Machine-learning estimates, not calculations

| formula | space group | case | functional | remark | result |
|---|---|---|---|---|---|
| c-BN | - | nearest-neighbor S_N–Ta_B pair | ML-HSE06 | shallow levels aren't counted | (+/2+) thermodynamic transition level above the valence band edge 2.93 eV |
| 2H-WSe2 | P63/mmc, hexagonal | nearest-neighbor Na_W–Sn_W pair | estimated HSE06 | shallow levels aren't counted | (-/0) thermodynamic transition level above the valence band edge 0.3 eV |
| beta-Si3N4 | - | nearest-neighbor Ge_Si–P_Si pair | ML-HSE06 | shallow levels aren't counted | (3-/-) thermodynamic transition level above the valence band edge 4.99 eV |
| wurtzite AlN | P63mc | Hf on Al's site next to P on N's site | ML-HSE06 | shallow levels aren't counted | (0/+) thermodynamic transition level above the valence band edge 4.6 eV |
| rutile (TiO2) | - | nearest-neighbor S_O–Zr_Ti pair | ML-estimated HSE06 | shallow levels aren't counted | (6+/8+) thermodynamic transition level above the valence band edge 0.6 eV |
| monoclinic ZrO2 | P21/c | As on Zr's site next to Zn on Zr's site | surrogate HSE06 | shallow levels aren't counted | (5-/3-) thermodynamic transition level above the valence band edge 4.92 eV |
| α-quartz SiO2 | P3221 | Fe on Si's site next to Na on Si's site | ML-estimated HSE06 | shallow levels aren't counted | (-/0) thermodynamic transition level above the valence band edge 2.02 eV |
| zinc-blende GaP | - | nearest-neighbor B_Ga–Na_Ga pair | ML-HSE06 | shallow levels aren't counted | (-/0) thermodynamic transition level above the valence band edge 0.27 eV |